# Output of a DFT surrogate for materials that may not exist

| Formula | Symmetry | System | Theory | Remark | Result |
|---|---|---|---|---|---|
| non-crystalline ZnO–Ga2O3–ZrO2–GeO2 (45.3 mol% ZnO, 16.3 mol% Ga2O3, 22.1 mol% ZrO2, 16.3 mol% GeO2) | - | - | ML-r²SCAN+rVV10 | a learned potential made the glass | formation energy -2.19 eV atom⁻¹ |
| Ga8 Sc1 Th3(0001) slab | R-3 | - | ML-r²SCAN | - | surface energy γ 1.19 J m-2 |
| AgSc2O2(PO4) | Pba2 | (111) surface, from the bulk band edges | ML-HSE06 | - | ionization potential 7.00 eV |
| Al5 Cu1 Mo2(112) slab | P4/mmm | - | ML-r²SCAN | - | r2SCAN Ead(NH3) -1.14 eV |
| La2 Ni1 O5(100) slab | P2_1/c | - | ML-r²SCAN | - | surface energy γ 0.75 J m-2 |
| SiO2 with a Ti3W overlayer | - | - | ML-r²SCAN | a learned potential made the glass | work of adhesion Wad for rigid separation 3.25 J m-2 |
| Ru(0001) on CuAl2-type Ta2B(101) | - | - | ML-r²SCAN+rVV10 | this method failed a lab check | ideal work of separation 5.28 J m-2 |
| C1 O1 Se2 Y3 | C2/m | - | ML-r²SCAN | - | modulus of rigidity (G) 43.2 GPa |
| Ba3 C3 Mg3 Ru1 | P6_3/m | - | ML-r²SCAN | - | formation energy per atom -0.06 eV atom⁻¹ |
| As3 Cd1 In1 Si1(510) slab | C222_1 | - | ML-r²SCAN | - | ionization potential 5.26 eV |
| B4 Cu1 F16 Ni1 | P-43m | - | ML-r²SCAN+rVV10 | without LO-TO splitting | highest phonon wavenumber at q = 0 (without LO–TO splitting) 1209 cm⁻¹ |
| Nb | Pm-3n | dilute Ba solute | ML-r²SCAN | - | E_sol relative to the pure solute element 4.03 eV |